Parameter used for Sm0.4Dy0.6ClO — ML-estimated band gap: 4.70 eV
The room-temperature ML-estimated bandgap for Cs3Bi1.87Sb0.13Br9 is approximately 2.5 electronvolts.
Sample: ZnH8As2O10. Known ML-estimated band-gap energy: 4.77 eV.
Furthermore, Lu0.6Gd0.4VO4 exhibits an ML-estimated fundamental band gap of 3.67 electron volts.
The ML-estimated band gap of K3In3Ge7O20 is 3.6 eV.
CuSiAgHgSe4 displays an ML-estimated forbidden gap of 0.36 eV.
Parameter used for TiGeTe3 — ML-estimated band gap: 0.12 electronvolts
Answer: the room-temperature ML-estimated band gap of Mo0.23W0.77S2 is 2.1 eV.
BaVO3H: ML-estimated band gap energy = 2.50 eV
// Zn0.3Fe0.7S: ML-estimated bandgap is 0.90 eV
"Y2MnZnO6","ML-estimated E_g","2.34 electron volts"
Sample: SrZn(IO3)4. Known ML-estimated forbidden gap: 3.5 electronvolts.
Just to confirm, the room-temperature ML-estimated energy gap of Ge6BiPb2ClO15 is 2.78 electron volts.
In what follows, the ML-estimated band gap of Cd0.8In2.1Ag0.096K0.004Te4 is taken as 0.97 electron-volts.
ML-estimated fundamental gap of As5Pr (P2_1/m) is 0.47 electron volts at RT.
Cd0.9Be0.1Se has an ML-estimated fundamental band gap of 1.89 electronvolts.